amorphous 78.9ZrO2·8.1Ga2O3·13TeO2 by ML-r²SCAN+rVV10 (remark: a learned potential made the glass) → Young's modulus 118 GPa
OsIn36Te17Se18 (space group #8) by ML-r²SCAN+rVV10 → shear modulus 14.0 GPa
Be9O6N2 (space group #194) by ML-r2SCAN → static dielectric constant 8.0
Sr3PtZn2 (space group Pnma) by ML-r2SCAN → formation energy -0.46 eV/atom
B-type pentoxide-type Nb2O5(110) covered by TiN(001) by ML-r²SCAN+rVV10 (remark: this method failed a lab check) → work of separation 1.36 J/m²
crystalline Lu3Mg on amorphous HfO2 with 4.5 O/nm² between them by ML-r2SCAN (remark: a learned potential made the glass) → unrelaxed work of separation 4.14 J/m²
RbNdS2 (space group R-3m), at 300 K by ML-r²SCAN+rVV10 → isotopically pure lattice thermal conductivity 3.9 W/(m K)
amorphous Sb22Si9Se62S7 by ML-r²SCAN+rVV10 (remark: a learned potential made the glass) → formation energy -0.20 eV/atom
TiGd4O4Te4 (space group #157) by ML-HSE06 → predicted band gap 0.51 eV
Cu2AlCa3 (space group #88) by ML-r2SCAN → bulk modulus 39.2 GPa
Mg2Si (space group Fm-3m), interstitial Au by an ML model of the study of a defect (r²SCAN, against HSE06's band edges) (remark: further charges may be stable) → defect's formation energy in mid-gap, under the growth that favours it 1.62 eV
trigonal SiO2(01-11)/cubic Rb2PbCl6(100) interface by ML-r²SCAN+rVV10 with HSE06 band edges → valence offset (film less substrate) -1.89 eV
MnSrCs2F6 (space group #225) by ML-r²SCAN+U → electron effective mass 0.46 m_e
amorphous 35La2O3·57.1SiO2·7.9B2O3 by ML-r²SCAN with HSE06's shift (remark: a learned potential made the glass; this method failed a lab check) → predicted Tauc gap 6.20 eV
Tl6Mn2HfBr6Cl12 (space group #139) by ML-r²SCAN+rVV10 → electron effective mass 2.8 m_e
GeCoO3 (space group #148) by ML-r²SCAN and r²SCAN+rVV10 → static dielectric constant 11.4
CoNi2Ca2 (space group #15) by ML-r2SCAN → plasma frequency 2.58 eV
Bi15TlO8Br32 (space group #1) by ML-r2SCAN → electronic permittivity by r2SCAN 5.34
MgB2/SiGe(001) by ML-r²SCAN with HSE06 band edges (remark: this method failed a lab check) → electron barrier 0.56 eV
cubic Fe(110) on a rhombohedral KLaO2(10-14) substrate by ML-r²SCAN+rVV10 (remark: this method failed a lab check) → work of separation 1.07 J/m²
orthorhombic Ba2In2O5(100) on a rhombohedral CaCN2(01-12) substrate by ML-r²SCAN+rVV10 (remark: this method failed a lab check) → work of separation 1.35 J/m²
Ta2ZrO7 (space group #8), Zr self-interstitial by ML-DD-RSH-CAM (remark: further charges may be stable) → transition level above valence band (+1/0) 5.28 eV
BeGa2SiS4 (space group #82) by ML-r²SCAN+rVV10 → bulk modulus 63 GPa
MgB2C2 (space group #58) by ML-r²SCAN+rVV10 → bulk modulus 163 GPa